Estimated by a model fitted to DFT

At the ML-r²SCAN+rVV10 level, Sr(111) on a B-terminated AlB2(0001) substrate (remark: this method has passed no lab check, and failed one on pairs that react) shows a work of interfacial separation per unit area of 2.7 J/m².
According to ML-r²SCAN+rVV10, Pm-3m ZrRu(110) on Fm-3m PaN(100) has an interface separation energy of 2.82 J/m².
At the ML-r²SCAN+rVV10 level, a cubic VN(100)/rhombohedral RbLuO2(0001) stack (remark: this method failed a lab check: work of separation) shows an interface separation energy of 0.35 J/m².
At the ML-r²SCAN+rVV10 level, a FeB-type TiB(001)/B1 TbTe(100) stack shows an interface separation energy of 2.01 J/m².
At the ML-r²SCAN+rVV10 level, La(001) on a Li3PO4(110) substrate (remark: this method failed a lab check: a work of adhesion's change between two substrates) shows a work of interfacial separation per unit area of 0.52 J/m².
According to ML-r²SCAN+rVV10, a hexagonal Hf(10-10)/hexagonal LiO(0001) stack (remark: this method failed a lab check: work of separation) has an interface separation energy of 7.4 J/m².
According to ML-r²SCAN+rVV10, Pnma Cr3C2(001) on Ima2 Ca2Ga2O5(010) (remark: this method failed a lab check: work of separation) has an interface separation energy of 2.78 J/m².
According to ML-r²SCAN+rVV10, Fm-3m CaO(100) on P42/mnm RuIn3(101) has an interface separation energy of 0.73 J/m².
At the ML-r²SCAN+rVV10 level, a face-centered cubic Rh(111)/tetragonal NbPd3(112) stack shows an interface separation energy of 5.02 J/m².
According to ML-r²SCAN+rVV10, a hexagonal Ti2GaC(0001)/body-centered cubic K(110) stack has an interface separation energy of 0.95 J/m².
At the ML-r²SCAN+rVV10 level, a L12 Ni3Si(110)/cubic TiN(100) stack shows an interface separation energy of 2.8 J/m².
At the ML-r²SCAN+rVV10 level, Pm-3m LaPd3(111) on Pm-3m LaB6(111) shows an interface separation energy of 2.83 J/m².
At the ML-r²SCAN+rVV10 level, a hexagonal Re(0001)/tetragonal Ba2HfS4(001) stack (remark: this method failed a lab check: work of separation) shows an interface separation energy of 1.46 J/m².
At the ML-r²SCAN+rVV10 level, a cubic YSe(100)/tetragonal Ba2CaWO6(110) stack (remark: this method failed a lab check: work of separation) shows an interface separation energy of 1.63 J/m².
At the ML-r²SCAN+rVV10 level, a SiC(110) (F-43m)/orthorhombic La3TaO7(110) stack shows an interface separation energy of 1.75 J/m².
At the ML-r²SCAN+rVV10 level, Pm-3m SrTiO3(110) on Pm-3m Rb3AuO(110) shows an interface separation energy of 0.57 J/m².